Learned estimates of DFT results for materials that may not exist (not calculations)

| Formula | Space group | Functional | Result |
|---|---|---|---|
| BiCuF6 | #148 | ML-HSE | electronic permittivity 3.9 |
| GdF3 (gadolinium(III) fluoride) | #165 | ML-r²SCAN0 | electronic permittivity 2.5 |
| RaBe3B3Sb4S11F7 | C2/c | ML-r²SCAN | electronic permittivity by r2SCAN 4.7 |
| NdSbO4 (neodymium orthoantimonate) | #88 | ML-HSE | electronic permittivity 3.8 |
| Sr2RuF8 | #12 | ML-HSE | electronic permittivity 2.3 |
| Na2Si7 | #8 | ML-r²SCAN | electronic permittivity by r2SCAN 12 |
| LiBe5NOF12 | #1 | ML-HSE | electronic permittivity 1.9 |
| Ta2O5(CO2) | #140 | ML-HSE | electronic permittivity 4.1 |
| Li2UCl6 | #163 | ML-r²SCAN and r²SCAN+rVV10 | electronic permittivity 3.1 |
| Li2MgHfO4 | #119 | ML-r²SCAN | electronic permittivity 3.7 |
| Mg4Se3O | Pmm2 | ML-r²SCAN | electronic permittivity by r2SCAN 4.2 |
| Na2HfNiCO6 | #148 | ML-r²SCAN | electronic permittivity 3.2 |
| Tl3VO4·8H2O | #1 | ML-HSE | electronic permittivity 3.0 |
| C13H16O2 | P-1 | ML-PBEsol+U | electronic permittivity 2.8 |
| SrBiCdFeO6 | #146 | ML-HSE | electronic permittivity 5.3 |
| Sr2CaAg6Se6 | F222 | ML-r²SCAN | electronic permittivity 7.5 |